Surrogate-model predictions

Task: estimate the ML-predicted r2SCAN meta-GGA result for diffusion of Ga-site Mn via Ga vacancies in GaSb (F-43m, cubic) (zinc-blende, doubly negative).
Answer: migration barrier 1.51 eV